Output of a DFT surrogate for materials that may not exist

We ran ML-r2SCAN meta-GGA on La₂CoAg₃Zn₄ (P4̄m2) and found that its estimated electronic band gap Eg with SOC included is 0.00 eV.

We ran ML-r2SCAN meta-GGA on SrPt₉In₂ (P4/mmm) and found that its estimated electronic band gap Eg with SOC included is 0.00 eV.

When FrIrF₆ (C2/m) is calculated with ML-r2SCAN meta-GGA, the estimated electronic band gap Eg with SOC included is 0.43 eV.

We ran ML-r2SCAN meta-GGA on Y₂Pd₂Sc (P4/mbm) and found that its estimated electronic band gap Eg with SOC included is 0.00 eV.

We ran ML-HSE06 hybrid DFT on YInN₂ (Pnma) and found that its estimated electronic band gap Eg with SOC included is 1.75 eV.

When La6IrGe2 (P-62m) is calculated with ML-r2SCAN meta-GGA, the estimated electronic band gap Eg with SOC included is 0.00 eV.

When V₃Ir₄Ta₈ (Fm3̄m) is calculated with ML-r2SCAN meta-GGA, the estimated electronic band gap Eg with SOC included is 0.00 eV.

We ran ML-HSE06 hybrid DFT on BiZn₇O₃F₁₃ (P2₁) and found that its estimated electronic band gap Eg with SOC included is 2.45 eV.

When Sc2SbS5 (P-3m1) is calculated with ML-r2SCAN+rVV10, the estimated electronic band gap Eg with SOC included is 0.00 eV.

When Sr3TeS7 (P2/m) is calculated with ML-r2SCAN+rVV10, the estimated electronic band gap Eg with SOC included is 1.22 eV.

We ran ML-HSE06 hybrid DFT on Y₂NiO₆ (P2₁/c) and found that its estimated electronic band gap Eg with SOC included is 2.09 eV.

When AgHf(BO3)2 (C2/c) is calculated with ML-HSE06 hybrid DFT, the estimated electronic band gap Eg with SOC included is 1.78 eV.

We ran ML-r2SCAN meta-GGA on CaPF5 (C2/c) and found that its estimated electronic band gap Eg with SOC included is 5.48 eV.

We ran ML-r2SCAN meta-GGA on Sr5Pt2Sn (I4/mcm) and found that its estimated electronic band gap Eg with SOC included is 0.00 eV.

When Ca₄La₂Zn₉Ir₆ (Pmm2) is calculated with ML-r2SCAN meta-GGA, the estimated electronic band gap Eg with SOC included is 0.00 eV.

When La6CdSn2S14 (P3) is calculated with ML-r2SCAN meta-GGA, the estimated electronic band gap Eg with SOC included is 2.40 eV.

We ran ML-HSE06 hybrid DFT on GdCdTiSbO₇ (Imma) and found that its estimated electronic band gap Eg with SOC included is 3.89 eV.

When LaGa6In5O18 (Cm) is calculated with ML-r2SCANh, the estimated electronic band gap Eg with SOC included is 3.19 eV.

We ran ML-HSE06 hybrid DFT on Sr3Ca9C9N3F8 (P-1) and found that its estimated electronic band gap Eg with SOC included is 1.07 eV.

We ran ML-r2SCAN+U on Sr₂NiO₄ (Pna2₁) and found that its estimated electronic band gap Eg with SOC included is 0.73 eV.

When C12H18Cl2N2O2 (P-1) is calculated with ML-HSE06 hybrid DFT, the estimated electronic band gap Eg with SOC included is 4.17 eV.

We ran ML-HSE06 hybrid DFT on BaP₂O₄ (P2₁/c) and found that its estimated electronic band gap Eg with SOC included is 5.08 eV.

When NbICl₃ (Immm) is calculated with ML-r2SCAN+rVV10, the estimated electronic band gap Eg with SOC included is 1.10 eV.

When BaCd₂Br₆ (P3̄1m) is calculated with ML-HSE06 hybrid DFT, the estimated electronic band gap Eg with SOC included is 4.28 eV.

We ran ML-r2SCAN meta-GGA on Sr3TaN3Cl2 (P63cm) and found that its estimated electronic band gap Eg with SOC included is 2.70 eV.

When Cs₆IBr₅ (C2/m) is calculated with ML-r2SCAN+rVV10, the estimated electronic band gap Eg with SOC included is 4.44 eV.

When Sm3RuO7 (Pm) is calculated with ML-r2SCAN meta-GGA (remark: 4f levels left out), the estimated electronic band gap Eg with SOC included is 1.16 eV.

When In₂Au₃Cu₂ (C2/m) is calculated with ML-r2SCAN meta-GGA, the estimated electronic band gap Eg with SOC included is 0.00 eV.

When Zr4Sn11TeO32 (Pnnm) is calculated with ML-r2SCANh, the estimated electronic band gap Eg with SOC included is 2.09 eV.

When V₆RhIr₅ (C2/m) is calculated with ML-r2SCAN meta-GGA, the estimated electronic band gap Eg with SOC included is 0.00 eV.

We ran ML-HSE06 hybrid DFT on Ca₅In₂P₆ (Pbam) and found that its estimated electronic band gap Eg with SOC included is 1.08 eV.

We ran ML-r2SCAN+rVV10 on Ta₃VMoSe₁₀ (R3m) and found that its estimated electronic band gap Eg with SOC included is 0.00 eV.